Estimates for ideal, clean interfaces

Q: What does estimated r²SCAN+rVV10 give for trigonal Co2AlSi2(01-11) on a cubic C(111) substrate (remark: this method failed a lab check: work of separation)?
A: The work of separation is 4.5 J/m2.